## ordered Cd0.5Zn0.5Te (P-4m2), indium atom occupying a cadmium lattice site
ML-r2SCAN+rVV10 with HSE06 band edges results
remark: further charges may be stable
(+/0) level's depth below the conduction band minimum: 0.04 eV

## SiOF2 (Pca21), F on O's site
ML-hybrid DFT (HSE06) results
remark: further charges may be stable
(+/0) level's depth below the conduction band minimum: 3.55 eV

## C12H12N4 (P21/c), N vacancy
ML-r2SCAN with HSE06 band edges results
remark: further charges may be stable
(+/0) level's depth below the conduction band minimum: 3.22 eV

## TaRhSr4O8 (Cmmm), zirconium atom occupying a strontium lattice site
ML-r2SCAN with HSE06 band edges results
remark: further charges may be stable
(+/0) level's depth below the conduction band minimum: 1.29 eV

## Sc2BaTe4 (Pnma), zirconium atom occupying a scandium lattice site
ML-DD-RSH-CAM results
remark: further charges may be stable
(+/0) level's depth below the conduction band minimum: 0.20 eV

## Bi2O3 (C2/m), chlorine atom occupying an oxygen lattice site
ML-r2SCAN with HSE06 band edges results
remark: further charges may be stable
(+/0) level's depth below the conduction band minimum: 0.11 eV

## AgSeO3 (P-1), bromine atom occupying an oxygen lattice site
ML-hybrid DFT (HSE06) results
remark: further charges may be stable
(+/0) level's depth below the conduction band minimum: 0.75 eV

## ZnMgHg2S4 (I-42m), aluminum atom occupying a magnesium lattice site
ML-DD-RSH-CAM results
remark: further charges may be stable
(+/0) level's depth below the conduction band minimum: 0.07 eV

## SnCdCu2S4 (I-4), iron atom occupying a tin lattice site
ML-hybrid DFT (HSE06) results
remark: further charges may be stable
(+/0) level's depth below the conduction band minimum: 1.04 eV

## Ga2InKI4 (P2/m), selenium atom occupying a potassium lattice site
ML-hybrid DFT (HSE06) results
remark: further charges may be stable
(+/0) level's depth below the conduction band minimum: 1.52 eV

## Na2GaInO4 (P-3m1), Sn on In's site
ML-hybrid DFT (HSE06) results
remark: further charges may be stable
(+/0) level's depth below the conduction band minimum: 0.05 eV

## TiP2O7 (C2/c), interstitial H
ML-hybrid DFT (HSE06) results
remark: further charges may be stable
(+/0) level's depth below the conduction band minimum: 1.01 eV

## Ga3Sr3SbSi2O14 (P321), aluminum atom occupying a silicon lattice site
ML-r2SCAN with HSE06 band edges results
remark: further charges may be stable
(+/0) level's depth below the conduction band minimum: 4.87 eV

## Bi2Se2S (R-3m), S on Bi's site
ML-hybrid DFT (HSE06) results
remark: further charges may be stable
(+/0) level's depth below the conduction band minimum: 0.40 eV

## BeCd4S5 (I-4), indium atom occupying a cadmium lattice site
ML-r2SCAN with HSE06 band edges results
remark: further charges may be stable
(+/0) level's depth below the conduction band minimum: 0.03 eV

## Al2Ru (Fddd), silicon atom occupying an aluminum lattice site
ML-hybrid DFT (HSE06) results
remark: further charges may be stable
(+/0) level's depth below the conduction band minimum: 0.00 eV